# Neural-network predictions for possibly hypothetical materials (not first-principles results)

Task: estimate the ML model of a dielectric-dependent hybrid with spin–orbit coupling result for β-AlIn0.25Ga0.75O3/β-Al1.5In0.5O3 on β-Al0.25Ga1.75O3(001) (remark: this method failed a lab check).
Answer: conduction band lineup (β-Al<sub>1.5</sub>In<sub>0.5</sub>O<sub>3</sub> measured from β-AlIn<sub>0.25</sub>Ga<sub>0.75</sub>O<sub>3</sub>) 0.25 eV